Values estimated by a neural network for known or invented materials (not simulated directly)

SrHf<sub>0.75</sub>Ti<sub>0.25</sub>O<sub>3</sub>/KTaO<sub>3</sub> heterostructure, (001) orientation, at the in-plane lattice constant of KNbO<sub>3</sub>; an ML model of a dielectric-dependent hybrid + SOC (remark: this method failed a lab check); valence band offset (SrHf<sub>0.75</sub>Ti<sub>0.25</sub>O<sub>3</sub> relative to KTaO<sub>3</sub>) -0.09 eV
oxygen in platinum at 800 K; ML-r2SCAN; free energy of solute segregation to grain boundaries -0.47 eV
amorphous Ge29Sb11As6Se35Te19; ML-HSE06 (remark: a learned potential made the glass); estimated E<sub>g</sub> excluding tail states 1.63 eV
TbSc<sub>2</sub>Fe<sub>6</sub>Ge<sub>6</sub> (space group Amm2); ML-r2SCAN; ΔH<sub>f</sub> -0.41 eV per atom